Estimates, from a fitted model

Columns: ML-estimated melting temperature T_m [K]; ML-estimated volume modulus [GPa]; ML-estimated highest optical phonon frequency [cm⁻¹]
Sm3PF12, 1033 71 690
HoK3Cl6, 1010 17.0 270
FeTlO2, 1307 66 660
In2ZrBr6Cl4, 554 12.9 340
Sr0.63Mn0.37F2, 1289 71 450
CuMn2, 1319 100 270
Sr15As10H6, 1350 38.2 990
LaGa, 1420 54 170
In2Mn, 953 52 200
Cs2HgBr7I, 675 12.1 220
Cs5SnAs3, 869 15.5 220
NaB11Te17, 878 23.7 820
PbAg4O4, 985 79 540
DyPrO3, 2437 150 590
YRb3Cl6, 1045 15.6 270
Al3Dy, 1617 77 300
FeSb, 1295 84 250
K0.9Rb0.1Br (Fm-3m, #225), 942 15.0 130
Hg2Au3I5Se3, 664 22.0 220
C2CsN3, 564 18.0 2400
IS, 350 9.1 400
PCl5, 252 7.5 610
TlCl3, 437 12.9 330
PtZr3, 1848 133 220